Machine-learning estimates, not calculations

ZrSi₂(021) (Cmcm)/Sb₂Te₃(0001) (R3̄m) stack by estimated r2SCAN+rVV10 (remark: this method failed a lab check: work of separation) → work of separation 0.62 J/m²